Surrogate-model predictions (not calculations)

ML-r²SCAN run on Hf₂Au on top of CdZnTe₂(001) finished: interfacial energy per unit area (γ_int) = 0.48 J/m^2
ML-r²SCAN run on Ga on top of CdZnTe₂(110) finished: interfacial energy per unit area (γ_int) = 0.54 J/m^2
ML-r²SCAN run on PdIn on top of H-terminated diamond(111) finished: interfacial energy per unit area (γ_int) = -0.20 J/m^2
ML-r²SCAN run on NiGa on top of 4H-SiC(0001) finished: interfacial energy per unit area (γ_int) = 1.63 J/m^2
ML-r²SCAN run on Ti2Pd on Cd2SeTe(001) finished: interfacial energy per unit area (γ_int) = 0.10 J/m^2
ML-r²SCAN run on ZrPd₃ on top of GaSb(110) finished: interfacial energy per unit area (γ_int) = 0.73 J/m^2
ML-r²SCAN run on NbGe₂ on top of ZnTe(110) finished: interfacial energy per unit area (γ_int) = 1.23 J/m^2
ML-r²SCAN run on Sc₂Pt on top of BP(001) finished: interfacial energy per unit area (γ_int) = 0.31 J/m^2